| formula | space group | method | plasma frequency [eV] |
|---|---|---|---|
| La<sub>3</sub>Ge<sub>3</sub>Br<sub>2</sub> | C2/m, monoclinic | ML-r²SCAN+rVV10 | 1.9 |
| Tm<sub>2</sub>Ir<sub>2</sub>Cu | Immm, orthorhombic | ML-r2SCAN meta-GGA | 3.9 |
| LaNiPd | P6<sub>3</sub>/mmc, hexagonal | ML-r2SCAN meta-GGA | 3.4 |
| HfTaCAs | P6<sub>3</sub>mc, hexagonal | ML-r2SCAN meta-GGA | 2.9 |